Approximate values: calculated results with some random noise added.

Based on approximate hybrid DFT (HSE06), the (-1/-2) CTL above the VBM for H in an interstitial position adjacent to a Ga vacancy in zinc-blende GaSb (F-43m) is estimated at 0.15 eV.
Our approximate DFT (r2SCAN) estimate of the (-2/-3) CTL above the VBM for Ca on Ga's site next to Li on Ga's site in β-Ga2O3 (C2/m) is 2.25 eV.
Turning to Zr-site Ta adjacent to Zr-site Ge in monoclinic ZrO2, the approximate PBE0 (+2/+1) CTL above the VBM amounts to 0.94 eV.
Within the approximate PBE0 approximation, the acceptor ionization energy (0/-1) for Zr-site Mg adjacent to Zr-site Ga in m-ZrO2 (remark: the host may rearrange around Ga_Zr–Mg_Zr(0); the host may rearrange around Ga_Zr–Mg_Zr(-1)) takes the value 1.07 eV.
Applied to Y-site Zr adjacent to Y-site Zr in C-type Y2O3, approximate DFT (r2SCAN) gives the (+2/0) CTL above the VBM as 4.57 eV.
Using approximate PBE0, we find that the (-2/-3) CTL above the VBM for Al vacancy in α-Al2O3 (R-3c) (remark: v_Al can rearrange into a lower defect) is 2.76 eV.
Next is Al on Si's site next to P on Si's site in Si2N2O (Cmc21), where approximate PBE0 puts the (0/-2) CTL above the VBM at 5.85 eV.
Approximate DFT (r2SCAN) (+5/+4) CTL above the VBM for a C vacancy adjacent to C-site Cl in 4H-SiC (P63mc) (remark: Cl_C–v_C(+5) may not be converged; Cl_C–v_C(+4) may not be converged): about -0.54 eV.
Applied to Al on Si's site next to Ga on Si's site in diamond cubic Si (Fd-3m), approximate DFT (r2SCAN) gives the acceptor ionization energy (0/-1) as about 0.63 eV.
We report the approximate hybrid DFT (HSE06) (+2/+1) CTL above the VBM for a substitutional O dopant adjacent to a substitutional Mg dopant in diamond (C) as 0.7 eV.
For a native O interstitial adjacent to Hf-site Nb in monoclinic HfO2 (remark: the host may rearrange around Nb_Hf–O_i(-3)), approximate hybrid DFT (HSE06) gives the (-2/-3) CTL above the VBM as about 5.1 eV.
For Al-site Mg adjacent to Al-site Ca in w-AlN, we find the approximate PBE0 (+1/0) CTL above the VBM to be about -0.03 eV.
Within approximate hybrid DFT (HSE06), the (-1/-3) CTL above the VBM for O-site F in α-BeO (remark: some electrons of F_O(-3) may be the host's own) comes to about 9.3 eV.
